Rough figures, taken from calculations and perturbed at random

approximate HSE06 predicts that Ca in place of one Ga atom paired with an extra, interstitial Li atom in wurtzite GaN has a thermodynamic +1/0 level above the valence band of 0.28 eV.

approximate HSE06 gives a nearest-neighbor pair of lithium replacing an aluminum atom and beryllium at an aluminum site in 2H-AlN a -2/-3 charge-state transition energy above the VBM of 2.4 eV.

approximate HSE06 predicts that the first-neighbour pair formed by one N atom in place of a host O atom and Ti substituting for Hf in HfO2 in Pca21 has a binding energy (positive if they attract) (N_O(+1) + Ti_Hf(0) → N_O–Ti_Hf(+1)) of 1.28 eV.

approximate HSE06 predicts that Al on Zn's site next to interstitial F in InGaZnO4 in P2/m (an ordered alloy) (remark: F_i can rearrange into a lower defect) has a complex binding energy with E_F at the conduction band's bottom of 0.81 eV.

approximate r2SCAN predicts that interstitially diffusing Hf in charge state +2 in wurtzite BeO has a migration barrier (within the (0 0 1) plane) of 1.8 eV.

approximate HSE06 predicts that C on O's site next to Hf on Al's site in α-Al2O3 (remark: C_O–Hf_Al(+5) may not be converged; C_O–Hf_Al(+4) may not be converged; the host may rearrange around C_O–Hf_Al(+4); the host may rearrange around C_O–Hf_Al(+5)) has a thermodynamic +5/+4 level above the valence band of 1.39 eV.

approximate HSE06 gives B occupying one C site and substitutional B on the C site side by side in 4H-SiC a +1/0 charge-state transition energy above the VBM of -0.35 eV.

approximate HSE06 gives an extra, interstitial C atom paired with a F interstitial in silicon an association energy for C_i(0) + F_i(-1) → C_i–F_i(-1) of 1.92 eV.

approximate HSE06 predicts that the C_O-Hf_Zr pair in monoclinic ZrO2 in P21/c has a transition level above valence band (+4/+3) of 2.84 eV.

approximate HSE06 gives the Hf_Ge-V_Ge complex in quartz-type GeO2 (remark: Hf_Ge–v_Ge(-2) can rearrange into a lower defect; Hf_Ge–v_Ge(-4) may not be converged) a -2/-4 ionization level above the VBM of 4.81 eV.

approximate HSE06 predicts that a V_Ge vacancy beside N at a Ge site in germanium has a binding energy of the neutral pair of 1.91 eV.

approximate r2SCAN gives vacancy-mediated vanadium diffusion on the tantalum sublattice in rock-salt TaC (remark: The lowest form has the vacancy as far from the guest as the definition allows, so they may repel, and be kept together only by the definition) a 3D migration barrier of 4.91 eV.

approximate HSE06 predicts that the O monovacancy with the O monovacancy as its nearest neighbour in hexagonal La2O3 has an energy lowering upon pairing, v_O(-2) + v_O(-2) → v_O–v_O(-4) of -0.24 eV.

approximate HSE06 gives boron on the silicon site next to phosphorus on the silicon site in orthorhombic Si2N2O a pair binding energy (B_Si(-1) + P_Si(+1) → B_Si–P_Si(0)) of 1.22 eV.

approximate r2SCAN gives N(S) diffusing via V(S) in charge state +1 in WS2 (bulk 2H) a migration barrier (within the (0 0 1) plane) of 3.29 eV.

approximate HSE06 predicts that substitutional As on the Si sublattice paired with a H_i interstitial in SiGe, ordered as zinc blende (the real alloy is random) (remark: As_Si–H_i(0) can rearrange into a lower defect; As_Si–H_i can rearrange into a lower defect) has a stabilization energy of the pair in As_Si(+1) + H_i(-1) → As_Si–H_i(0) of 0.61 eV.